ML estimates (not calculations)

ML-r2SCAN gives the W/H-terminated diamond(110) metal-semiconductor junction an interface energy of 2.69 J/m^2. ML-r2SCAN with HSE06's shift gives amorphous Ge45Se41S14 (remark: a learned potential made the glass; this method failed a lab check) a predicted Tauc-plot optical bandgap of 1.13 eV. ML-r2SCAN predicts that YSbO4 (P2_1/c) has a static dielectric constant ε0 of 14.7. ML-r2SCAN+U predicts that Rb2CaNp2MnNi2F18 (P-1) has an electron effective mass of 31 m_e. ML-r2SCAN predicts that the (150) surface of VAl2 (Immm) has a r²SCAN adsorption energy of F of -1.51 eV. ML-r2SCAN predicts that Mg31SnO32 (Pm-3m) (at 300 K) has an isotopically pure κph of 18.8 W/mK. ML-r2SCAN, quasi-harmonic to first order gives Th3GeO4 (P4/mmm) a direction-averaged linear expansion coefficient αL(300 K) computed with the r2SCAN functional of 8.8 ×10⁻⁶ K⁻¹. ML-r2SCAN predicts that SrCdGa2S5 (P21) has a predicted energy band gap of 2.66 eV.